# Estimates from a network trained on simulations for possibly hypothetical materials (not calculations)

compound & space group & system & method & remark & result \\
\hline
bcc columbium & - & Mn as a dilute alloying solute & ML-r2SCAN meta-GGA & - & heat of solution from its element 0.2 eV \\
Mg2Te2AsC3Se6 & R-3m, #166 & - & ML-HSE06+D3 & - & predicted band gap 0.0 eV \\
AlNbO3 & Cm, #8 & - & ML-r2SCAN meta-GGA & without LO-TO splitting & highest zone-center phonon 788 cm-1 \\
Ni7Ge4(112) surface & Cmcm, #63 & - & ML-DFT-LDA & - & surface energy 1.8 J/m2 \\
C10H8O3 & P-1, #2 & - & ML-r²SCAN+rVV10 & - & formation energy -0.3 eV/atom \\
Sr2Y4Ag6Ge3 & Amm2, #38 & - & ML-r2SCAN meta-GGA & - & bulk modulus 64 GPa \\
Zr3Ir & Immm, #71 & - & ML-r2SCAN meta-GGA & - & resistivity at 300 K 42 μΩ cm \\
Tl6Te7 & P21/m & - & ML-r²SCAN, without spin-orbit coupling, over all directions & - & electron effective mass 0.3 m_e \\